{"compound": "rhombohedral GeTe(11-20) covered by IrO2(110)", "method": "ML-r2SCAN+rVV10 with HSE06 band edges", "remark": "this method failed a lab check", "n-SBH [eV]": 0.64}
{"compound": "Zr3C4", "space_group": "No. 13", "system": "(11-1) surface plane", "method": "ML-r²SCAN", "γ_surf [J m⁻²]": 1.66}
{"compound": "K6Si2O7", "space_group": "No. 14", "system": "F dopant on an O site", "method": "ML-HSE", "remark": "further charges may be stable", "(+1/0) donor level above the valence band [eV]": 4.45}
{"compound": "Hf6TbS8", "space_group": "No. 148", "method": "ML-r²SCAN", "plasma energy ħω_p [eV]": 2.50}
{"compound": "Os(0001) bonded to CaO(001)", "method": "ML-r2SCAN+rVV10", "remark": "this method failed a lab check", "interface separation energy [J m⁻²]": 0.97}
{"compound": "CrScY2S6", "space_group": "No. 14", "system": "(10-1) surface plane, from the bulk band edges", "method": "ML-r²SCAN", "ionization potential [eV]": 5.88}
{"compound": "In0.125Ga0.875P/AlAs on GaP(110)", "method": "ML-HSE06+SOC", "remark": "this method failed a lab check", "VBO (In0.125Ga0.875P relative to AlAs) [eV]": -0.09}
{"compound": "LiBrF4", "space_group": "No. 15", "system": "(22-1) surface plane", "method": "ML-r²SCAN", "ionization potential [eV]": 8.12}
{"compound": "MgNi2Si4", "space_group": "No. 166", "method": "ML-r²SCAN", "estimated band gap [eV]": 0.00}
{"compound": "MgZn2Te3", "space_group": "P-3", "method": "ML-r2SCAN+rVV10", "remark": "without LO-TO splitting", "maximum zone-center phonon frequency (no LO-TO splitting) [cm^-1]": 268}
{"compound": "a-TeO2-HfO2 (molar ratio 63:37)", "method": "ML-r2SCAN with HSE06's shift", "remark": "a learned potential made the glass; this method failed a lab check", "estimated Eg (Tauc) [eV]": 3.78}
{"compound": "PtSm2BaO5", "space_group": "No. 127", "system": "Mg dopant on a Sm site", "method": "ML-r2SCAN with HSE06 band edges", "remark": "further charges may be stable; 4f levels left out", "(0/-1) acceptor level above the valence band [eV]": 0.61}
{"compound": "Co2NbGe3", "space_group": "No. 191", "system": "(10-10) surface plane", "method": "ML-RPBE", "H adsorption energy (RPBE) [eV]": -0.35}
{"compound": "amorphous SiO2/HfO2 with a mixed-oxide dipole layer (75% U, 25% Ca)", "method": "ML-r²SCAN", "remark": "a learned potential made the glass; this method failed a lab check; the HfO2 is largely crystalline", "ΔVt [V]": -0.289}
{"compound": "GaAg4Mg3", "space_group": "No. 123", "method": "ML-r²SCAN", "G-modulus [GPa]": 28.9}
{"compound": "AlCa2Ge4N5", "space_group": "No. 12", "system": "N-on-Al antisite, growth conditions most conducive to defect formation", "method": "ML-r2SCAN with HSE06 band edges", "remark": "further charges may be stable", "ΔHf (EF = E_VBM + Eg/2) [eV]": 5.33}
{"compound": "Rh2Ni2O5", "space_group": "No. 15", "system": "(111) surface plane", "method": "ML-r²SCAN", "γ_surf [J m⁻²]": 1.55}
{"compound": "PbZnSrO4", "space_group": "No. 10", "method": "ML-r²SCAN", "B0 [GPa]": 104}
{"compound": "YSF(10-10) on an InP(100) substrate, fit 2", "method": "ML-r2SCAN+rVV10", "remark": "this method failed a lab check", "work of separation per unit area [J m⁻²]": 0.64}
{"compound": "P-3m1 Ag2F(01-11) on P21/c As2Se3(010)", "method": "ML-r2SCAN+rVV10", "remark": "this method failed a lab check", "work of separation per unit area [J m⁻²]": 0.57}
{"compound": "RuCa3C4", "space_group": "No. 12", "method": "ML-r²SCAN", "electron-phonon resistivity at 300 K [μΩ·cm]": 70}
{"compound": "CaSnGeO4", "space_group": "No. 4", "method": "ML-r2SCAN+rVV10", "conduction-band effective mass [m_0]": 1.00}
{"compound": "Mn2Si2O7", "space_group": "No. 227", "system": "neutral O vacancy, O-rich limit", "method": "ML-r²SCAN", "E_form [eV]": 2.41}
{"compound": "Ta2Ti2Cu3CaO12", "space_group": "No. 201", "system": "neutral O vacancy, O-rich limit", "method": "ML-r²SCAN", "E_form [eV]": 4.78}
{"compound": "ReMgN3", "space_group": "No. 15", "method": "ML-r²SCAN", "remark": "without LO-TO splitting", "maximum zone-center phonon frequency (no LO-TO splitting) [cm^-1]": 1119}
{"compound": "zinc (Zn)", "space_group": "No. 194", "system": "dilute Sc impurity", "method": "ML-r²SCAN", "heat of solution ΔH_sol from the pure element [eV]": -0.84}
{"compound": "Sr2Ag2CaO2Se2", "space_group": "I4/mmm", "system": "(101) surface, from the bulk band edges", "method": "ML-HSE", "ionization potential [eV]": 4.45}
{"compound": "a-Ga2O3-Ta2O5 (molar ratio 63:37)", "method": "ML-HSE", "remark": "a learned potential made the glass", "estimated gap with tail states [eV]": 4.69}
{"compound": "amorphous SiO2/HfO2 with a mixed-oxide dipole layer (75% Y, 25% Rb)", "method": "ML-r²SCAN", "remark": "a learned potential made the glass; this method failed a lab check; the HfO2 is largely crystalline", "ΔVt [V]": -0.868}
{"compound": "Y3Tl20BiTe16", "space_group": "P-3", "method": "ML-r2SCAN+rVV10, quasi-harmonic to first order", "mean linear thermal expansion coefficient at 300 K from r2SCAN [×10⁻⁶ K⁻¹]": 19.5}
{"compound": "a-Te35Se27Sb20Ge18", "method": "ML-r2SCAN with HSE06's shift", "remark": "a learned potential made the glass; this method failed a lab check", "estimated Eg (Tauc) [eV]": 0.90}
{"compound": "Pb3Tl2I8", "space_group": "No. 12", "system": "(111) surface plane, from the bulk band edges", "method": "ML-r2SCAN+rVV10", "ionization potential [eV]": 6.12}